Predictions of a model fitted to DFT for possibly hypothetical materials.

ML-r²SCAN+rVV10 run on V₃Sb(110) on top of BaTe₂(112) (remark: this method failed a lab check) finished: work of separation per unit area = 2.88 J/m2
ML-r²SCAN+rVV10 run on NiRhTiHfSi₂ (space group P2₁/m), (100)-oriented surface finished: E_vac − E_F = 3.55 eV
an ML model of a calculation of effective masses (r²SCAN on HSE06+D3's structure, without spin-orbit coupling) run on Sr3As2S6 (space group P21/c) finished: mean hole effective mass m_h* = 1.76 m0
ML-HSE06 + SOC run on In₀.₇₅Al₀.₁₂₅Ga₀.₁₂₅P/Pd₀.₇₈₁₂₅Si₀.₂₁₈₇₅ heterojunction, (110) orientation, at the in-plane lattice constant of Si₀.₅Ge₀.₅ (remark: this method failed a lab check) finished: CBO (second layer relative to the first layer) = -0.27 eV
ML-r2SCAN run on Pt5Si11 (space group Cm) finished: ΔH_f = -0.37 eV atom⁻¹
ML-r²SCAN and r²SCAN+rVV10 run on Ga₆Cd₂BeSe₁₂ (space group R3) finished: ε(0) = 9.9
ML-r2SCAN run on amorphous Zr₀.₄₄Pb₀.₄₁Al₀.₁₅O₁.₅₁₅ (remark: a learned potential made the glass) finished: static relative permittivity ε_r = 20.4
ML-r²SCAN with HSE06 band edges run on trirutile magnesium tantalate, substitutional nitrogen impurity at the oxygen site (NO), in the growth environment that most promotes this defect (remark: further charges may be stable) finished: formation energy with the Fermi level at midgap = 1.66 eV
ML-r2SCAN run on InAuPd₂ (space group P4/mmm), Au_In + In_Au antisite pair, charge: 0 finished: close anti-site pair energy = 0.73 eV
ML-r²SCAN+U run on Fe2Si(P2O7)2 (space group C2/c), neutral O vacancy, O-rich finished: defect formation enthalpy ΔH_f = 4.38 eV
ML-r²SCAN+rVV10 run on amorphous Hf₀.₄₁Ti₀.₃₉Al₀.₂O₁.₉ (remark: a learned potential made the glass) finished: formation energy = -3.47 eV atom⁻¹
ML-r²SCAN+rVV10 run on C₂H₈F₃BiNO (space group P1̄) finished: bulk modulus K = 26.4 GPa
ML-r2SCAN run on Au₁₆Cs₁₅ (space group Pmm2), (010)-oriented surface finished: surface formation energy = 0.15 J/m2
ML-r²SCAN+rVV10 run on Sn₂MgNa₂S₆ (space group C2/m), (201̄)-oriented surface finished: ionization potential (IP) = 5.84 eV
ML-HSE06 run on Cu₂CaS₂ (space group P3̄m1), substitutional lanthanum impurity at the calcium site (LaCa) (remark: further charges may be stable) finished: ε(+/0) − E_v = 2.34 eV
ML-r2SCAN run on Pd8Pt8BeSi7 (space group F-43m), (100) surface finished: surface formation energy = 1.58 J/m2